Ia-3 yttrium oxide (110) covered by P6_3/m Ti3Se4(10-10) by ML-r2SCAN+rVV10 with HSE06 band edges (remark: this method failed a lab check) -> n-SBH 1.34 eV
Pm-3n Nb3Pt(110) on Fd-3m Ge(111) by ML-r2SCAN+rVV10 with HSE06 band edges (remark: this method failed a lab check) -> n-SBH 0.53 eV